Surrogate-model predictions

At the ML-estimated HSE06 level, substitutional P on the O site paired with substitutional Sc on the Hf site (P_O–Sc_Hf) in orthorhombic Hf1 O2 [Pca21] shows a binding energy (positive if they attract) (between neutral defects) of 2.46 eV.

At the surrogate r2SCAN level, Ni migration by the interstitial mechanism in ZrO2 [P21/c] (monoclinic, charge +3) shows a migration barrier of 3.1 eV.

According to ML-r2SCAN, C_i migration in β-Si3N4 [P63/m] (charge state +2) has a migration barrier of 0.99 eV.

At the ML-r2SCAN level, Ni_i migration in wurtzite GaN [P63mc] (charge state +1) shows a migration barrier of 0.82 eV.

According to ML-r2SCAN, Sb migration by the vacancy mechanism in TaN [P-6m2] (WC-type, on Ta's site, paired with a vacancy of Ta) has a migration barrier of 3.49 eV.

At the ML-HSE06 level, Re_i migration in rhombohedral LiTaO3 [R3c] (charge state +3) shows a migration barrier of 2.23 eV.

According to surrogate HSE06, Mg on Zn's site next to interstitial Li in ZnTe [F-43m] has a binding energy (positive if they attract) (Mg_Zn(0) + Li_i(+1) → Mg_Zn–Li_i(+1)) of 0.06 eV.

According to estimated HSE06, substitutional Sn on the Al site paired with substitutional Zr on the Al site (Sn_Al–Zr_Al) in corundum (Al2O3) has a binding energy (positive if they attract) (Sn_Al(-1) + Zr_Al(+1) → Sn_Al–Zr_Al(0)) of 1.63 eV.